Estimated by a model fitted to DFT

ML-DFT-HSE06 predicts that Y(Hf)–Lu(Hf) in o-HfO2 in #29 has a pairing energy (positive means attraction) for Lu(Hf) (q = 0) + Y(Hf) (q = 0) ⇌ (Lu(Hf)–Y(Hf)) (q = 0) of 0.72 eV.
surrogate DFT-HSE06 gives As on O's site next to Ti on Zr's site in monoclinic ZrO2 in P21/c a pairing energy (positive means attraction) for As(O) (q = +7) + Ti(Zr) (q = 0) ⇌ (As(O)–Ti(Zr)) (q = +7) of 1.12 eV.